Predictions of a model fitted to DFT for possibly hypothetical materials:

ML-DFT-r2SCAN run on V3B2 on InGaAs2(001) finished: interface energy = 1.35 J/m²
ML-r2SCAN+rVV10 run on a-Zn0.82Ge0.18O1.18 (remark: a learned potential made the glass) finished: Young's modulus = 85 GPa
ML-DFT-r2SCAN run on RuMgP (P-62m) finished: plasma frequency = 3.07 eV
ML-r2SCAN+rVV10 run on ReTlLiCl6 (P-31c) finished: bulk modulus = 19.6 GPa
ML-DFT-r2SCAN run on Ni5V3Ti4 (Amm2) finished: formation energy = -0.27 eV/atom
ML-DFT-r2SCAN run on Pt4IrNi10 (Cm) finished: formation energy = -0.04 eV/atom
ML-r2SCAN+rVV10 run on ZrZnTe (P4/nmm), (001) surface finished: work function = 4.43 eV
ML-DFT-r2SCAN run on Hf11Zr6 (Imm2) (remark: without LO-TO splitting) finished: highest zone-center phonon = 189 cm-1
ML-DFT-r2SCAN run on Sc2Sr3O6 (I2_12_12_1) finished: static dielectric constant = 17.9
ML-r2SCAN with HSE06's shift run on a-C16Ge44Se40 (remark: a learned potential made the glass; this method failed a lab check) finished: estimated Tauc gap = 1.02 eV
ML-DFT-HSE06 run on AgSb(VO4)2 (P-3) finished: electronic permittivity = 3.61
ML-r2SCAN+rVV10 run on Y4LaSe5 (R-3m) finished: shear modulus = 36.8 GPa
ML-DFT-r2SCAN run on Zr5H8N10 (P2_1) finished: static dielectric constant = 17.3
ML-DFT-r2SCAN run on Al3Sc (Pm-3m), (111) surface finished: surface energy = 1.34 J/m2
ML-HSE06 with spin–orbit coupling run on ZnO/Al0.3125Ga0.6875N heterojunction (substrate: In0.125Ga0.875N(0001)) (remark: this method failed a lab check) finished: hole barrier from the first layer into the second = 0.19 eV
ML-r2SCAN+rVV10 run on P42/mnm RuO2(110) on P63/mmc Li3P(10-10), fit 2 (remark: this method failed a lab check) finished: work of separation = 1.71 J/m²